Please note that all values here are machine-learned estimates of the indicated method's results, not actual calculations or measurements. Some random noise has been added.

The capture energy (drop in energy on adding one neutral interstitial to the neutral cluster) obtained with ML-estimated HSE06 for a single Hf interstitial attached to a monovacancy with two Be substituted in its first shell in diamond-cubic germanium is 3.02 eV.
Modelling the ZrGe/Si(001) heterointerface hosting substitutional N on the Si site (remark: an idealized interface) with ML-estimated r2SCAN, one finds that the minimum segregation energy (interface minus semiconductor interior, at the most favourable site) is about -2.79 eV.
For the Fe$_\text{i}$–Fe$_\text{i}$ center in zinc-blende boron arsenide, ML-estimated HSE06 gives the pair binding energy (positive if bound) for neutral defects as 1.0 eV.
In the ML-estimated r2SCAN description of substitutional Zn on the Si site at the NiGe (MnP type)/Si(001) interface (remark: an idealized interface), the interface segregation energy (lowest-energy interface site minus semiconductor bulk site) is about -2.06 eV.
For the dopant-decorated vacancy S3SnV in Ge (remark: all defects neutral), we find the ML-estimated HSE06 total vacancy-dopant binding energy to be 6.92 eV.
For Sn substituting for Ge at the plane of contact between Li and Ge(111) (remark: an idealized interface), we find the ML-estimated r2SCAN interfacial dopant segregation energy to be -0.6 eV.
For a system consisting of the Cu(001)/C40-type TaSi2(0001) junction incorporating Cl impurities at 1.0e15 cm⁻² (remark: this method has passed no lab check, and failed one on pairs that react), the ML-estimated r²SCAN+rVV10 work of separation (relaxed separated slabs minus the joined interface, per unit area, with the impurity on its preferred side) is 1.1 J m⁻².
Q: What is the ML-estimated HSE06 binding energy E_b for neutral pair from neutral constituents (energy cost of separating the pair) for a defect pair of a substitutional Fe impurity at the Y site and a substitutional S impurity at the O site in cubic Y₂O₃ (Ia-3, cubic)? A: about 1.6 eV.
Within the ML-estimated HSE06 approximation, the neutral-pair binding energy (positive when the pair is more stable than its separate neutral parts) for a single O adatom next to the C adatom in WSe2 monolayer takes the value about 3.1 eV.
For the binding energy of the complex (neutral defects, positive if bound) of a Se substitutional on S paired with a Pd substitutional on Mo (SeS–PdMo) in molybdenite (MoS2) (P63/mmc, #194), ML-estimated HSE06 yields about 0.3 eV.
For phosphorus on a lattice site neighboring an interstitial sodium atom in Si, the ML-estimated HSE06 pairing energy (positive if bound) for neutral defects is 0.5 eV.
What does ML-estimated HSE06 give for the E_bind (neutral defects, > 0 is attractive) of a nearest-neighbor Mn_{i}–Ga_{Ge} pair in zinc-blende SiGe (modeled as an ordered alloy)? about 1.5 eV.
